Estimates for ideal, clean interfaces

Formula, Theory, Remark, Result
MgAl₂C₂(0001) with a tetragonal GeO₂(100) overlayer, ML-predicted r²SCAN+rVV10, -, separation work 1.25 J m⁻²
AlSb(110) with an Ir(110) overlayer, ML-predicted r²SCAN+rVV10, this method failed a lab check: work of separation, separation work 3.4 J m⁻²
BaF₂(111) with a SrCl₂(111) overlayer, ML-predicted r²SCAN+rVV10, -, separation work 0.43 J m⁻²
film of In(101) on LaGaO₃(010), ML-predicted r²SCAN+rVV10, this method failed a lab check: a work of adhesion's change between two substrates, ideal work of separation (W_sep) 1.59 J m⁻²